A machine-learned model estimated all of the following values to approximate the stated functional; they are not calculations or measurements. Some random noise has been added.

The estimated HSE value of the binding energy Eb (neutral defects, > 0 is attractive) for a complex of Fe in an interstitial position and O in an interstitial position in Ge is 0.5 eV.
Estimated HSE E_b (positive if bound) for neutral defects for the Pd_Si-Sr_Si associate in elemental silicon (Si): 2.2 eV.
The segregation energy (best interface site versus semiconductor bulk, negative values favour pile-up) obtained with estimated r²SCAN for a single Na interstitial at the interface between HfB2 (AlB2 type) and Si(001) (remark: an idealized interface) is -1.24 eV.
Applied to NiAl(110) in contact with Mo2C(111) (ζ-Fe2N structure) across an interface containing H at an areal density of 5.1 nm^-2 (remark: this method has passed no lab check, and failed one on pairs that react), estimated r2SCAN+rVV10 gives the work of separation (relaxed, with the impurity staying on whichever surface gives the lower energy) as 2.48 J m⁻².
Estimated r2SCAN+rVV10 relaxed separation energy per unit area for Ag(111)/TaN(001) (rock salt structure) with 5.7 atoms/nm² of B between film and substrate (remark: this method has passed no lab check, and failed one on pairs that react): 2.5 J m⁻².
Next is a complex of a substitutional Sr impurity at the Si site and an interstitial Zr atom (Sr_Si–Zr_i) in zinc-blende Si0.5Ge0.5 (F-43m, #216, ordered arrangement of the alloy atoms), where estimated HSE puts the binding energy Eb (neutral pair from neutral constituents, positive means attraction) at 2.88 eV.
The estimated HSE prediction for the binding energy (positive if they attract) (between neutral defects) of the Al<sub>i</sub>–V<sub>Hf</sub> center in ordered Hf<sub>0.5</sub>Zr<sub>0.5</sub>O<sub>2</sub> (Pc, No. 7, atomically ordered alloy) is 10.6 eV.
The Eb (neutral pair from neutral constituents, energy cost of separating the pair) that estimated HSE assigns to an antimony-for-nitrogen substitution next to a tantalum interstitial defect in hexagonal boron nitride is about 0.97 eV.
Note on the NiGe/Ge(001) heterointerface hosting a single F interstitial (remark: an idealized interface): segregation energy (best interface site versus semiconductor bulk, negative values favour pile-up) with estimated r²SCAN is about -1.2 eV.
Estimated r²SCAN predicts the best-site segregation energy (interface minus semiconductor interior) for an extra Zn atom between lattice sites at the Y2O3/SiGe(001) interface (remark: an idealized interface; a learned potential made the glass) to be -2.0 eV.
